1. Ba2HOCl [P3m1]: ML-r2SCAN+rVV10 specific heat at constant volume at 298 K 0.31 J/(g K)
2. CaPb7Zr4Ti4O24 [Fmm2]: ML-r2SCAN specific heat at constant volume at 298 K 0.33 J/(g K)
3. RaZn2Sb2 [Pnma]: ML-r2SCAN+rVV10 specific heat at constant volume at 298 K 0.21 J/(g K)
4. DyIrSe [Pnma]: ML-r2SCAN specific heat at constant volume at 298 K 0.17 J/(g K)
5. MnPtSe4 [C2/m]: ML-r2SCAN+rVV10 specific heat at constant volume at 298 K 0.25 J/(g K)
6. Sr5SSe4 [Immm]: ML-r2SCAN+rVV10 specific heat at constant volume at 298 K 0.31 J/(g K)
7. LaHICl [P63mc]: ML-r2SCAN+rVV10 specific heat at constant volume at 298 K 0.26 J/(g K)
8. EuSnCl7 [P21]: ML-r2SCAN specific heat at constant volume at 298 K 0.41 J/(g K)
9. Mn5Pd4Ga3 [P4/mmm]: ML-r2SCAN specific heat at constant volume at 298 K 0.31 J/(g K)
10. ZnFe4O8 [R-3m]: ML-r2SCAN+U specific heat at constant volume at 298 K 0.59 J/(g K)
11. Na2MoS4 [Pnma]: ML-r2SCAN+rVV10 specific heat at constant volume at 298 K 0.59 J/(g K)
12. ZnCd2GeSe3O3 [Pc]: ML-r2SCAN specific heat at constant volume at 298 K 0.34 J/(g K)
13. Sr2AgO2Cl [R-3m]: ML-r2SCAN+U specific heat at constant volume at 298 K 0.38 J/(g K)
14. MgAlSiH [P3m1]: ML-r2SCAN specific heat at constant volume at 298 K 0.90 J/(g K)
15. MnSb3O6 [Cmmm]: ML-r2SCAN+U specific heat at constant volume at 298 K 0.39 J/(g K)
16. NbCu6Te3S [P4/nmm]: ML-r2SCAN+rVV10 specific heat at constant volume at 298 K 0.29 J/(g K)